Estimates from a network trained on simulations (not calculations)

TiZrGeO6 [#62]; ML-r2SCAN+U (remark: without LO-TO splitting); ω_max(Γ): 827 1/cm
MoHgTe2 [#194]; ML-r2SCAN+rVV10 (remark: without LO-TO splitting); ω_max(Γ): 274 1/cm
BeMg3Te4 [#31]; ML-r2SCAN+rVV10 (remark: without LO-TO splitting); ω_max(Γ): 395 1/cm
HfNiTl2O6 [#146]; ML-r2SCAN+U (remark: without LO-TO splitting); ω_max(Γ): 631 1/cm
CoCrWO6 [P-1]; ML-r2SCAN+U (remark: without LO-TO splitting); ω_max(Γ): 845 1/cm
Fe8MnZn3O16 [#115]; ML-r2SCAN+U (remark: without LO-TO splitting); ω_max(Γ): 659 1/cm
ordered Sc0.5In0.5N [#164]; ML-r2SCAN meta-GGA (remark: without LO-TO splitting); ω_max(Γ): 614 1/cm
EuTmGeS3 [Cmcm]; ML-PBEsol+U (remark: without LO-TO splitting); ω_max(Γ): 309 1/cm
BaTaH7 [P21/m]; ML-r2SCAN meta-GGA (remark: without LO-TO splitting); ω_max(Γ): 1853 1/cm
Pt2SrRaF12 [#7]; ML-r2SCAN+U (remark: without LO-TO splitting); ω_max(Γ): 628 1/cm
SrPbGeO4 [P212121]; ML-r2SCAN meta-GGA (remark: without LO-TO splitting); ω_max(Γ): 782 1/cm
Al3Sr5F19 [#87]; ML-r2SCAN+U (remark: without LO-TO splitting); ω_max(Γ): 677 1/cm
Cd3Zn7Mn2S12 [#6]; ML-r2SCANh (remark: without LO-TO splitting); ω_max(Γ): 344 1/cm
La8P4Se3 [#12]; ML-r2SCAN meta-GGA (remark: without LO-TO splitting); ω_max(Γ): 241 1/cm
AlInZnO4 [#63]; ML-r2SCANh (remark: without LO-TO splitting); ω_max(Γ): 812 1/cm
Ag2RbF7 [#15]; ML-r2SCAN0 (remark: without LO-TO splitting); ω_max(Γ): 625 1/cm
Mg3Sc5V4Ni12 [F-43m]; ML-r2SCAN meta-GGA (remark: without LO-TO splitting); ω_max(Γ): 330 1/cm
TiTlF4 [#15]; ML-r2SCAN+U (remark: without LO-TO splitting); ω_max(Γ): 564 1/cm
Cd3MgSe4 [P-43m]; ML-r2SCAN+rVV10 (remark: without LO-TO splitting); ω_max(Γ): 279 1/cm
AuTaPd2 [#225]; ML-r2SCAN meta-GGA (remark: without LO-TO splitting); ω_max(Γ): 165 1/cm
K9Li3Ga4P8 [P-1]; ML-r2SCAN meta-GGA (remark: without LO-TO splitting); ω_max(Γ): 401 1/cm
LaTlTe4 [#125]; ML-r2SCAN+rVV10 (remark: without LO-TO splitting); ω_max(Γ): 175 1/cm
VTl3Ca4Cl16 [#164]; ML-r2SCAN+rVV10 (remark: without LO-TO splitting); ω_max(Γ): 330 1/cm
Cd3Ca2SeS7 [#205]; ML-HSE06 hybrid DFT (remark: without LO-TO splitting); ω_max(Γ): 385 1/cm
Cu2Ta3NbO11 [Cc]; ML-r2SCAN+U (remark: without LO-TO splitting); ω_max(Γ): 938 1/cm
BeO6 [I-42d]; ML-r2SCAN meta-GGA (remark: without LO-TO splitting); ω_max(Γ): 1642 1/cm
Ca3As4O14 [#79]; ML-r2SCAN meta-GGA (remark: without LO-TO splitting); ω_max(Γ): 939 1/cm
Ti3Zr2Ca5O15 [#25]; ML-r2SCAN meta-GGA (remark: without LO-TO splitting); ω_max(Γ): 818 1/cm
SrNdGaGeO6 [P21]; ML-r2SCAN meta-GGA (remark: without LO-TO splitting); ω_max(Γ): 763 1/cm
NaMnSb [P4/nmm]; ML-r2SCAN meta-GGA (remark: without LO-TO splitting); ω_max(Γ): 210 1/cm
HgLa3S6 [#36]; ML-r2SCAN+rVV10 (remark: without LO-TO splitting); ω_max(Γ): 329 1/cm
Li7I8 [#12]; ML-r2SCAN+rVV10 (remark: without LO-TO splitting); ω_max(Γ): 295 1/cm